Surrogate-model predictions

According to surrogate r2SCAN+rVV10, the Fm-3m Co₂FeAl(111)/Pnma PdSi(101) interface has a separation work of 4.1 J/m².
At the surrogate r2SCAN+rVV10 level, the Pm-3m SrZrO₃(100)/Fm-3m LaN(100) interface shows a separation work of 1.3 J/m².
At the surrogate r2SCAN+rVV10 level, Zn(0001) on ZrO2(111) (baddeleyite structure) (remark: this method failed a lab check: a work of adhesion's change between two substrates) shows an ideal work of separation (W_sep) of 0.7 J/m².
According to surrogate r2SCAN+rVV10, the F-43m BP(110)/Fm-3m Rb₂Se(110) interface has a separation work of 0.6 J/m².